Machine-learning estimates, not calculations

Task: estimate the ML-predicted r2SCAN+rVV10 result for Ti$_2$AlN(0001) with a ThIr$_5$(0001) overlayer.
Answer: interface separation energy 6.99 J m-2

Q: What does ML-predicted r2SCAN+rVV10 give for nickel germanide (111) with a potassium(110) overlayer (remark: this method has passed no lab check, and failed one on pairs that react)?
A: The work of interfacial separation per unit area is 1.2 J m-2.

Task: estimate the ML-predicted r2SCAN+rVV10 result for cubic cadmium selenide (100) with a trinickel phosphide (110) overlayer (remark: this method failed a lab check: work of separation).
Answer: interface separation energy 1.01 J m-2

Q: What does ML-predicted r2SCAN+rVV10 give for niobium triselenide (001) with a platinum(110) overlayer?
A: The interface separation energy is 2.05 J m-2.

Task: estimate the ML-predicted r2SCAN+rVV10 result for Ir$_4$Si$_5$(001) with a scandium diboride (10-11) overlayer.
Answer: interface separation energy 3.18 J m-2

Task: estimate the ML-predicted r2SCAN+rVV10 result for boron subarsenide (01-12) with a titanium diboride (0001) overlayer (remark: this method failed a lab check: work of separation).
Answer: interface separation energy 5.24 J m-2

Task: estimate the ML-predicted r2SCAN+rVV10 result for gadolinium vanadate (100) with an Y$_3$TaO$_7$(110) overlayer.
Answer: interface separation energy 1.61 J m-2

Task: estimate the ML-predicted r2SCAN+rVV10 result for silicon(100) with a copper diselenide (010) overlayer (remark: this method failed a lab check: work of separation).
Answer: interface separation energy 2.63 J m-2

Task: estimate the ML-predicted r2SCAN+rVV10 result for Pm-3m TiRu(100) on Pm-3m NiAl(110).
Answer: interface separation energy 3.84 J m-2

Task: estimate the ML-predicted r2SCAN+rVV10 result for P6/mmm LaZn5(0001) on P42/mnm IrO2(101).
Answer: interface separation energy 3.43 J m-2

Q: What does ML-predicted r2SCAN+rVV10 give for Pnma NiGe(001) on Fm-3m Rb2TeCl6(110) (remark: this method failed a lab check: work of separation)?
A: The interface separation energy is 0.36 J m-2.

Q: What does ML-predicted r2SCAN+rVV10 give for Pnma Cs2S(001) on F-43m InP(100)?
A: The interface separation energy is 0.65 J m-2.

Q: What does ML-predicted r2SCAN+rVV10 give for rhodium(III) sulfide (100) with a barium zincate (01-12) overlayer?
A: The interface separation energy is 1.17 J m-2.

Task: estimate the ML-predicted r2SCAN+rVV10 result for P4/nmm HfSiS(001) on Fm-3m KI(100) (remark: this method failed a lab check: work of separation).
Answer: interface separation energy 0.27 J m-2

Q: What does ML-predicted r2SCAN+rVV10 give for P6/mmm ScB2(10-11) on Fm-3m Al(111)?
A: The interface separation energy is 2.47 J m-2.

Q: What does ML-predicted r2SCAN+rVV10 give for yttrium orthoaluminate (100) with a scandium(0001) overlayer (remark: this method failed a lab check: a work of adhesion's change between two substrates)?
A: The work of interfacial separation per unit area is 2.26 J m-2.

Q: What does ML-predicted r2SCAN+rVV10 give for tungsten dioxide (100) with a cerium(111) overlayer (remark: this method has passed no lab check, and failed one on pairs that react)?
A: The work of interfacial separation per unit area is 2.62 J m-2.

Q: What does ML-predicted r2SCAN+rVV10 give for Fm-3m HfC(100) on Pmn21 Cu3PSe4(110) (remark: this method failed a lab check: work of separation)?
A: The interface separation energy is 1.15 J m-2.

Task: estimate the ML-predicted r2SCAN+rVV10 result for SrZn$_2$As$_2$(10-11) with a strontium hydride (011) overlayer.
Answer: interface separation energy 0.79 J m-2

Task: estimate the ML-predicted r2SCAN+rVV10 result for I4/mmm TiAl3(112) on Pnma Sr2Sn(100) (remark: this method failed a lab check: work of separation).
Answer: interface separation energy 1.08 J m-2

Task: estimate the ML-predicted r2SCAN+rVV10 result for Ba$_5$Nb$_4$O$_{15}$(0001) with a zirconium dihydride (101) overlayer (remark: this method failed a lab check: work of separation).
Answer: interface separation energy 0.52 J m-2

Q: What does ML-predicted r2SCAN+rVV10 give for sodium fluoride (100) with a hexagonal molybdenum ditelluride (0001) overlayer?
A: The interface separation energy is 0.25 J m-2.

Q: What does ML-predicted r2SCAN+rVV10 give for barium hexafluorogermanate (10-10) with a ferroelectric orthorhombic hafnium oxide (100) overlayer?
A: The interface separation energy is 0.75 J m-2.

Task: estimate the ML-predicted r2SCAN+rVV10 result for sodium bromide (110) with a lithium bromide (100) overlayer.
Answer: interface separation energy 0.22 J m-2

Task: estimate the ML-predicted r2SCAN+rVV10 result for cubic zirconia(110) with a dinickel silicide (100) overlayer (remark: this method failed a lab check: work of separation).
Answer: interface separation energy 1.88 J m-2

Q: What does ML-predicted r2SCAN+rVV10 give for P63/mmc Tc(10-11) on P63/m Ti3Se4(10-10)?
A: The interface separation energy is 2.2 J m-2.

Q: What does ML-predicted r2SCAN+rVV10 give for ThNiSn(110) with a Nb$_3$Te$_4$(10-10) overlayer (remark: this method failed a lab check: work of separation)?
A: The interface separation energy is 1.4 J m-2.

Task: estimate the ML-predicted r2SCAN+rVV10 result for xenon(110) with a palladium(110) overlayer (remark: this method failed a lab check: work of separation).
Answer: interface separation energy 0.29 J m-2

Task: estimate the ML-predicted r2SCAN+rVV10 result for rhombohedral gallium oxide (01-12) with a FeNi$_3$(110) overlayer (remark: this method failed a lab check: work of separation).
Answer: interface separation energy 2.16 J m-2

Task: estimate the ML-predicted r2SCAN+rVV10 result for manganese sulfide (100) with a TmMg(100) overlayer (remark: this method failed a lab check: work of separation).
Answer: interface separation energy 1.97 J m-2

Task: estimate the ML-predicted r2SCAN+rVV10 result for Ce(111) on Al2O3(11−20) (corundum structure) (remark: this method failed a lab check: a work of adhesion's change between two substrates).
Answer: work of interfacial separation per unit area 1.81 J m-2

Q: What does ML-predicted r2SCAN+rVV10 give for titanium dioxide (110) (P4$_2$/mnm) with an erbium(10-11) overlayer (remark: this method failed a lab check: work of separation)?
A: The interface separation energy is 3.41 J m-2.